Estimates, from a fitted model

Each compound, then its ML-estimated band gap [eV]
Pnma SrHgS2 | 2.19
K<sub>2</sub>TeMo<sub>1.2</sub>I<sub>4.8</sub> | 1.22
Y<sub>0.5</sub>La<sub>0.5</sub>H<sub>3</sub> | 2.26
P4/nmm BaAgSF | 2.79
Cs2Ge3(AsS5)2 | 2.64
NaInSnS<sub>3.92</sub>Te<sub>0.08</sub> | 2.39
Ag<sub>2</sub>B<sub>2</sub>S<sub>5</sub> | 2.58
Sn<sub>0.5</sub>Hf<sub>0.5</sub>O<sub>2</sub> | 4.83
ZnIn<sub>2</sub>Se<sub>1.8</sub>Te<sub>2.2</sub> | 1.56
Ta2AgWS10 | 1.33
GeSe<sub>0.5</sub>O<sub>0.5</sub> | 1.57
Ba7Ta3Al2Fe3O22 | 2.41
Cu<sub>2</sub>InAlS<sub>4</sub> | 2.27
La3P3H2O13 | 7.24
SnTe<sub>0.9</sub>Se<sub>0.1</sub> | 0.22
SrLi<sub>2</sub>SnSe<sub>4</sub> | 2.25
Ca<sub>6</sub>Cd<sub>4</sub>HgW<sub>3</sub>S<sub>20</sub> | 2.20
InSb<sub>0.38</sub>P<sub>0.62</sub> | 0.65
Si<sub>2</sub>Os | 0.94
ErV<sub>2</sub>CoO<sub>8</sub> | 1.92
LaRbS₃ | 2.72
In<sub>1.64</sub>Ga<sub>0.36</sub>CuS<sub>3.5</sub> | 1.57
CsSm<sub>2</sub>Ag<sub>3</sub>Se<sub>5</sub> | 1.72
Cd2.76Be0.24Sb2 | 0.36